Rough figures, taken from calculations and perturbed at random

At the approximate HSE06 hybrid DFT level, a complex of a Ge dopant on a Si site and a N monovacancy (GeSi–VN) in beta-Si3N4 shows a (+1/0) CTL above the VBM of 2.35 eV.
According to approximate HSE06 hybrid DFT, Al on Si's site next to C on O's site in α-quartz SiO2 (space group P3221) (remark: Al_Si–C_O(0) has rearranged away from the named sites; Al_Si–C_O(-1) is lower with its parts further apart) has a (0/-1) CTL above the VBM of 3.68 eV.
According to approximate HSE06 hybrid DFT, interstitial H in θ-Al2O3 (space group C2/m) has a (+1/-1) CTL above the VBM of 4.3 eV.
At the approximate HSE06 hybrid DFT level, a complex of an Al dopant on a Ga site and a Zn dopant on a Ga site (AlGa–ZnGa) in beta-Ga2O3 shows a (0/-1) CTL above the VBM of 0.97 eV.
According to approximate HSE06 hybrid DFT, a complex of an Al dopant on a Mg site and a B dopant on a Mg site (AlMg–BMg) in MgO (remark: Al_Mg–B_Mg can rearrange into a lower defect) has a (+2/+1) CTL above the VBM of 5.25 eV.
At the approximate HSE06 hybrid DFT level, a complex of a Sn dopant on an In site and an In monovacancy (SnIn–VIn) in InGaZnO4 (space group P2/m, No. 10) (an ordered alloy) (remark: Sn_In–v_In(+2) can rearrange into a lower defect; the host may rearrange around Sn_In–v_In(+2); a lower state of Sn_In–v_In(+2) may be missing; the host may rearrange around Sn_In–v_In(+1)) shows a (+2/+1) CTL above the VBM of 0.91 eV.
According to approximate HSE06 hybrid DFT, a vacancy of Ge next to interstitial F in diamond-cubic Ge (space group Fd-3m) has a (-2/-3) CTL above the VBM of 0.83 eV.
At the approximate HSE06 hybrid DFT level, a complex of a C dopant on an O site and an O monovacancy (CO–VO) in baddeleyite-type HfO2 shows a (+4/0) CTL above the VBM of 2.86 eV.
According to approximate HSE06 hybrid DFT, Hf on Zr's site next to Si on Zr's site in monoclinic ZrO2 (space group P21/c) (remark: some electrons of Hf_Zr–Si_Zr(-2) may be the host's own) has a (-1/-2) CTL above the VBM of 4.89 eV.
According to approximate HSE06 hybrid DFT, a complex of a Zn dopant on an In site and a Zn dopant on an In site (ZnIn–ZnIn) in cubic In2O3 has a (0/-2) CTL above the VBM of 1.37 eV.
At the approximate HSE06 hybrid DFT level, a complex of an Al dopant on a Hf site and a Si dopant on a Hf site (AlHf–SiHf) in HfZrO4 (space group Pc, No. 7) (an ordered alloy) shows a (0/-1) CTL above the VBM of 0.93 eV.
According to approximate HSE06 hybrid DFT, a complex of substitutional Al and substitutional Si (AlC–SiC) in C (space group Fd-3m, No. 227) has a (+1/0) CTL above the VBM of 3.21 eV.
According to approximate HSE06 hybrid DFT, an oxygen divacancy (VO–VO) in cubic Y2O3 has a (0/-1) CTL above the VBM of 5.25 eV.
At the approximate HSE06 hybrid DFT level, interstitial Cl (Cl_i) in Si shows a (+1/0) CTL above the VBM of 1.37 eV.
At the approximate HSE06 hybrid DFT level, Be on B's site next to a vacancy of N in h-BN (space group P63/mmc) shows a (0/-1) CTL above the VBM of 4.38 eV.
According to approximate HSE06 hybrid DFT, a Ga monovacancy (VGa) in GaN has a (0/-1) CTL above the VBM of 1.93 eV.
At the approximate HSE06 hybrid DFT level, a complex of a F dopant on an O site and a Zr dopant on a La site (FO–ZrLa) in hexagonal La2O3 shows a (+1/0) CTL above the VBM of 5.28 eV.
At the approximate HSE06 hybrid DFT level, a complex of a N dopant on an As site and interstitial H (N_As–H_i) in GaAs (remark: the host may rearrange around N_As–H_i(-1)) shows a (0/-1) CTL above the VBM of 0.92 eV.
At the approximate HSE06 hybrid DFT level, a complex of a Ti dopant on a Mo site and a S monovacancy (TiMo–VS) in 2H-MoS2 shows a (0/-1) CTL above the VBM of 0.54 eV.
According to approximate HSE06 hybrid DFT, an Al dopant on a Ge site (AlGe) in tetragonal GeO2 has a (0/-1) CTL above the VBM of -0.23 eV.
According to approximate HSE06 hybrid DFT, Mg on Al's site next to N on O's site in rhombohedral LaAlO3 (space group R-3c) has a (+4/+3) CTL above the VBM of 0.22 eV.
According to approximate HSE06 hybrid DFT, a complex of a Cl dopant on an O site and a Sn dopant on a Zn site (ClO–SnZn) in ZnO has a (+3/+1) CTL above the VBM of 1.86 eV.
According to approximate HSE06 hybrid DFT, a complex of a P dopant on a Si site and a vanadium dopant on a Si site in 4H-SiC (remark: at or just beyond a band edge in HSE06) has a (0/-1) CTL above the VBM of 3.5 eV.
According to approximate HSE06 hybrid DFT, a complex of a B dopant on a Si site and a F dopant on an O site (BSi–FO) in HfSiO4 (space group I41/amd, No. 141) has a (0/-2) CTL above the VBM of 6.55 eV.
According to approximate HSE06 hybrid DFT, a complex of an Y dopant on a Ca site and an Y dopant on a Ca site (YCa–YCa) in cubic CaF2 (remark: the host may rearrange around Y_Ca–Y_Ca(0); the host may rearrange around Y_Ca–Y_Ca(-1)) has a (0/-1) CTL above the VBM of 8.96 eV.